Machine-learning estimates, not calculations

ML-HSE06 run on monoclinic HfO2 in P21/c, vacancy left by a missing O atom and one Se atom in place of a host O atom side by side (remark: shallow levels aren't counted) finished: +2/+1 charge-state transition energy above the VBM = 4.07 eV
estimated HSE06 run on hafnon, HfSiO4, nearest-neighbor pair of a Cu atom at an interstitial site and substitutional W on the Si sublattice (remark: shallow levels aren't counted) finished: thermodynamic charge transition level (-1/-2) from the valence band = 6.3 eV
ML-estimated HSE06 run on cubic BN, vacant N site beside Ca on the B site (remark: shallow levels aren't counted) finished: ε(-1/-2) above the valence band maximum = 5.24 eV
ML-HSE06 run on monoclinic ZrO2, complex of a carbon atom occupying an oxygen site and a vacancy on the zirconium site (remark: shallow levels aren't counted) finished: -1/-2 ionization level above the VBM = 4 eV
estimated HSE06 run on InGaZnO4 in P2/m, Ag on In's site next to Ta on Zn's site, an ordered alloy (remark: shallow levels aren't counted) finished: +1/0 thermodynamic level (from VBM) = 2.97 eV
ML-predicted HSE06 run on c-In2O3, single K interstitial directly beside the V_O defect (remark: shallow levels aren't counted) finished: thermodynamic charge transition level (+2/+1) from the valence band = 2.33 eV
estimated HSE06 run on α-Al2O3, single Fe atom replacing Al paired with one O atom in an interstitial position at nearest-neighbour distance (remark: shallow levels aren't counted) finished: E(-1/-2) − E_VBM = 4.14 eV
ML-predicted HSE06 run on β-Ga2O3, Hf at a site normally held by Ga in the first coordination shell of an extra Ni atom between lattice sites (remark: shallow levels aren't counted) finished: ε(+3/+2) − E_V = 2.04 eV
ML-HSE06 run on silicon, P_Si-C_i pair (remark: shallow levels aren't counted) finished: thermodynamic charge transition level (+1/0) from the valence band = 0.57 eV
ML-estimated HSE06 run on diamond, complex of an extra H atom between lattice sites and B at a site normally held by C at nearest-neighbour separation (remark: shallow levels aren't counted) finished: -1/-2 thermodynamic level (from VBM) = 5.05 eV
ML-HSE06 run on zinc-blende InP in F-43m, As_In substitution paired with Mo in place of one In atom (remark: shallow levels aren't counted) finished: +3/+2 charge-state transition energy above the VBM = 0.33 eV
estimated HSE06 run on α-SnO, Cr interstitial and the Sn-on-O substitution on neighbouring sites (remark: shallow levels aren't counted) finished: ε(+2/+1) referenced to the valence band edge = 0.48 eV
estimated HSE06 run on rock-salt MgO, nearest-neighbour pair of the S_O substitutional defect and In substituting for Mg (remark: shallow levels aren't counted) finished: transition level above valence band (+1/0) = 5.91 eV
surrogate HSE06 run on 3C-SiC, substitutional Zn on the Si sublattice beside a K_C substitution (remark: shallow levels aren't counted) finished: transition level above valence band (0/-1) = 1.65 eV
surrogate HSE06 run on rhombohedral LaAlO3, complex of Y at a site normally held by La and Zn substituting for La at nearest-neighbour separation (remark: shallow levels aren't counted) finished: transition level above valence band (-1/-3) = 5.07 eV
estimated HSE06 run on HfZrO4 in Pc, Na substituting for Hf and the Sb_Zr substitutional defect side by side, an ordered alloy (remark: shallow levels aren't counted) finished: transition level above valence band (+1/0) = 0.89 eV
surrogate HSE06 run on zinc-blende GaAs in F-43m, In_Ga substitution next to Ta replacing a Ga atom (remark: shallow levels aren't counted) finished: energy of the +1/0 transition above the valence band top = 0.94 eV
surrogate HSE06 run on ZrSiO4 in I41/amd, single Be atom replacing Si with Se at a site normally held by O as its nearest neighbour (remark: shallow levels aren't counted) finished: +2/+1 ionization level above the VBM = 1.62 eV
ML-estimated HSE06 run on In0.5Ga0.5As, with In and Ga in alternate (001) planes (the real alloy is mostly random), F on As's site next to W on Ga's site (remark: shallow levels aren't counted) finished: energy of the +2/+1 transition above the valence band top = 0.17 eV
estimated HSE06 run on alpha-BeO, Ge on Be's site next to Hf on Be's site (remark: shallow levels aren't counted) finished: 0/-2 thermodynamic level (from VBM) = 7.8 eV
estimated HSE06 run on tetragonal SrTiO3, Ag_Ti-Te_O complex (remark: shallow levels aren't counted) finished: position of the +1/-1 level above the VBM = 1.48 eV
ML-HSE06 run on wurtzite GaN, complex of Al substituting for Ga and Nb in place of one Ga atom (remark: shallow levels aren't counted) finished: transition level above valence band (+2/+1) = 2.08 eV
surrogate HSE06 run on bulk 2H-MoS2, one Re atom in place of a host Mo atom with the Re-on-Mo substitution as its nearest neighbour (remark: shallow levels aren't counted) finished: transition level above valence band (+1/0) = 0.77 eV
estimated HSE06 run on wurtzite AlN in P63mc, Hf on Al's site next to Na on Al's site (remark: shallow levels aren't counted) finished: transition level above valence band (0/-1) = 1.25 eV
ML-predicted HSE06 run on cuprite Cu2O, nearest-neighbour pair of a vacancy on the Cu sublattice and S on the O sublattice (remark: shallow levels aren't counted) finished: position of the +1/0 level above the VBM = 0.58 eV
estimated HSE06 run on quartz (SiO2) in P3221, Ag_Si-Li_Si pair (remark: shallow levels aren't counted) finished: transition level above valence band (-2/-3) = 4.71 eV
surrogate HSE06 run on β-Si3N4, K_i interstitial beside La substituting for Si (remark: shallow levels aren't counted) finished: +1/0 level, VBM-referenced = 0.78 eV
estimated HSE06 run on quartz-type GeO2, single F interstitial paired with Ba at a site normally held by Ge at nearest-neighbour distance (remark: shallow levels aren't counted) finished: +1/0 ionization level above the VBM = 1.6 eV
ML-HSE06 run on cubic ZnSe, C occupying one Se site as a nearest neighbour of a single W atom replacing Zn (remark: shallow levels aren't counted) finished: thermodynamic +1/0 level above the valence band = 0.28 eV
ML-predicted HSE06 run on zinc-blende SiGe, germanium vacancy next to a nitrogen atom at an interstitial site, an ordered alloy (remark: shallow levels aren't counted) finished: transition level above valence band (-1/-2) = 1.02 eV
estimated HSE06 run on bulk 2H-WSe2, nearest-neighbour configuration of an interstitial Na atom and Ge on the W sublattice (remark: shallow levels aren't counted) finished: 0/-1 level relative to the VBM = 0.3 eV
ML-predicted HSE06 run on anatase TiO2, single Na atom replacing Ti and one Ba atom in place of a host Ti atom side by side (remark: shallow levels aren't counted) finished: thermodynamic -3/-5 level above the valence band = 2.04 eV